# Estimates from a network trained on simulations for known or invented materials (not first-principles results)

orthorhombic indium(III) fluoride (Cmcm), interstitial F
functional: ML-r2SCAN with HSE06 band edges
remark: further charges may be stable
(+/0) donor level above the valence band: 1.26 eV

tetragonal CuGa2AsSe2 (I-4m2), Zn-on-Cu substitution
functional: ML-DFT-HSE06
remark: further charges may be stable
(+/0) donor level above the valence band: 0.91 eV

rhombohedral BiAlTe3 (R3m), H interstitial defect
functional: ML-DD-RSH-CAM
remark: further charges may be stable
(+/0) donor level above the valence band: 0.69 eV

tetragonal CuAlSnS4 (I-4), As-on-S substitution
functional: ML-DFT-HSE06
remark: further charges may be stable
(+/0) donor level above the valence band: 0.37 eV

monoclinic diphosphorus pentoxide (P2_1), Se-on-P substitution
functional: ML-DFT-HSE06
remark: further charges may be stable
(+/0) donor level above the valence band: 3.68 eV

tetragonal MgBeGe2As4 (I-4), vacancy on the As sublattice
functional: ML-DD-RSH-CAM
remark: further charges may be stable
(+/0) donor level above the valence band: 0.27 eV

rhombohedral Ba7Ge(BO3)6 (R-3), vacancy on the O sublattice
functional: ML-DD-RSH-CAM
remark: further charges may be stable
(+/0) donor level above the valence band: 4.83 eV

monoclinic Mg16Hf7TaO32 (C2/m), vacancy on the O sublattice
functional: ML-r2SCAN with HSE06 band edges
remark: further charges may be stable
(+/0) donor level above the valence band: 0.98 eV

monoclinic Ba3Si2As4 (C2/c), O-on-As substitution
functional: ML-r2SCAN+rVV10 with HSE06 band edges
remark: further charges may be stable
(+/0) donor level above the valence band: 1.32 eV

monoclinic Sc2MoO4(TeO3)2 (P2_1/c), Sn-on-Sc substitution
functional: ML-DFT-HSE06
remark: further charges may be stable
(+/0) donor level above the valence band: 2.94 eV

Mg3N2 (Ia-3), N vacancy
functional: ML-DD-RSH-CAM
remark: further charges may be stable
(+/0) donor level above the valence band: 3.29 eV

Al4Sb3P (P-43m), W on Al's site
functional: ML-DFT-HSE06
remark: further charges may be stable
(+/0) donor level above the valence band: 0.58 eV

P (P-1), S on P's site
functional: ML-r2SCAN+rVV10 with HSE06 band edges
remark: further charges may be stable
(+/0) donor level above the valence band: 0.91 eV

cubic scandium mononitride (Fm-3m), Hf-on-Sc substitution
functional: ML-DFT-HSE06
remark: further charges may be stable
(+/0) donor level above the valence band: 0.90 eV

orthorhombic Na2TaNbTe4 (Pmmn), vacancy on the Te sublattice
functional: ML-r2SCAN+rVV10 with HSE06 band edges
remark: further charges may be stable
(+/0) donor level above the valence band: 0.30 eV

orthorhombic Zn2VN3 (Cmc2_1), Al-on-Zn substitution
functional: ML-r2SCAN with HSE06 band edges
remark: further charges may be stable
(+/0) donor level above the valence band: 2.26 eV

CdZnS2 (Pna21), Cl on S's site
functional: ML-DFT-HSE06
remark: further charges may be stable
(+/0) donor level above the valence band: 2.72 eV

triclinic Li8Ta2O9 (P-1), Sr-on-Li substitution
functional: ML-DFT-HSE06
remark: further charges may be stable
(+/0) donor level above the valence band: 5.02 eV

orthorhombic AgVO3·H2O (Pnma), W-on-vanadium substitution
functional: ML-r2SCAN+rVV10 with HSE06 band edges
remark: further charges may be stable
(+/0) donor level above the valence band: 2.36 eV

orthorhombic Ca2Al2Hf2O9 (Pbcn), Cl-on-O substitution
functional: ML-r2SCAN with HSE06 band edges
remark: further charges may be stable
(+/0) donor level above the valence band: 5.57 eV

tetragonal YSbO4 (I4_1/a), Pd-on-Sb substitution
functional: ML-DD-RSH-CAM
remark: further charges may be stable
(+/0) donor level above the valence band: 1.76 eV

monoclinic YSO (C2/c), Zr-on-Y substitution
functional: ML-DFT-HSE06
remark: further charges may be stable
(+/0) donor level above the valence band: 5.49 eV

Ba2CrGaO5 (Imma), Ga on Cr's site
functional: ML-r2SCAN with HSE06 band edges
remark: further charges may be stable
(+/0) donor level above the valence band: 0.55 eV

rhombohedral rhodium trifluoride (R-3c), S-on-F substitution
functional: ML-r2SCAN with HSE06 band edges
remark: further charges may be stable
(+/0) donor level above the valence band: 0.91 eV

rhombohedral selenium trioxide (R-3c), C-on-O substitution
functional: ML-r2SCAN with HSE06 band edges
remark: further charges may be stable
(+/0) donor level above the valence band: 2.32 eV

cubic Zn4P6N12Se (I-43m), Se-on-Zn antisite defect
functional: ML-DD-RSH-CAM
remark: further charges may be stable
(+/0) donor level above the valence band: 2.25 eV

orthorhombic SrSi(PO4)2 (Pmna), Si-on-Sr antisite defect
functional: ML-r2SCAN with HSE06 band edges
remark: further charges may be stable
(+/0) donor level above the valence band: 3.19 eV

tetragonal Ba2ZrO4 (I4/mmm), N-on-O substitution
functional: ML-DFT-HSE06
remark: further charges may be stable
(+/0) donor level above the valence band: 1.50 eV

monoclinic Li3Ga4AgHg2S10 (P2/m), F-on-S substitution
functional: ML-r2SCAN with HSE06 band edges
remark: further charges may be stable
(+/0) donor level above the valence band: 1.40 eV

Mg4ZnS5 (R3m), S on Mg's site
functional: ML-r2SCAN with HSE06 band edges
remark: further charges may be stable
(+/0) donor level above the valence band: 1.03 eV

La2Si2O7 (C2/m), Zr on La's site
functional: ML-DFT-HSE06
remark: further charges may be stable
(+/0) donor level above the valence band: 5.30 eV

monoclinic Li3AlO3 (P2_1/c), Ho-on-Li substitution
functional: ML-DFT-HSE06
remark: further charges may be stable; 4f levels left out
(+/0) donor level above the valence band: 5.69 eV